At the ML-r²SCAN level, Sc15V21Si31 (P4_12_12) shows a shear modulus of 111 GPa. At the ML-r²SCAN level, the (110) surface of NiRhAs4 (P2_1/c) shows a work function of 4.94 eV. At the ML-r²SCAN level, the interface between VOs and amorphous SiO2 (remark: a learned potential made the glass; this method failed a lab check) shows an effective work function of 4.17 eV. According to ML-HSE, LaZr3Sb5 (P1) has an estimated band gap of 0.00 eV. According to ML-r²SCAN, the RhGa/GaP(100) metal-semiconductor junction has an interface energy of 1.06 J/m². According to ML-r2SCAN+rVV10, a ZrN(100)/SiGe(110) junction (remark: this method failed a lab check) has a work of separation of 1.81 J/m². At the ML-r²SCAN level, a-Ta0.36Al0.32Si0.32O2.02 (remark: a learned potential made the glass) shows an estimated gap with tail states of 3.75 eV. At the ML-r2SCAN+rVV10 with HSE06 band edges level, Li substituting for Sr in Sr6SeS5 (C2/m) (remark: further charges may be stable) shows a transition level above valence band (0/-1) of 0.62 eV. According to ML-r2SCAN+rVV10, a TaN(11-20) (P-6m2)/CoGa3(111) junction (remark: this method failed a lab check) has a work of separation of 3.21 J/m². According to ML-HSE, a vacant Ag site in Cu2Ag2Sn2BSbSe8 (P4/nmm) (remark: further charges may be stable) has a transition level above valence band (0/-1) of 0.00 eV. At the ML-r²SCAN level, an isolated Bi solute atom in Ag (P6_3/mmc) shows a heat of solution from its element of 0.52 eV. According to ML-r²SCAN, Fe0.76Zr0.16Mn0.08 amorphous alloy (remark: a learned potential made the glass; the modulus is about 15% above a fully relaxed glass's) has a Young's modulus of 121 GPa. At the ML model of the study of adsorption in HSE06 (starting from r2SCAN's structures) level, the (011) surface of LaAsO3 (P2_1/m) shows an adsorption energy of OH by HSE06 of 1.74 eV. At the ML-r²SCAN level, CaHf3N4 (P6_3/mmc) shows a shear modulus of 157 GPa. According to ML-r2SCAN+rVV10, P63mc BeO(0001)A on Pna21 BiInO3(010) (remark: this method failed a lab check) has a work of separation of 2.19 J/m². At the ML-r2SCAN+rVV10 level, a-Zn0.49La0.26Sn0.25O1.38 (remark: a learned potential made the glass) shows a density of 6.15 g/cm³.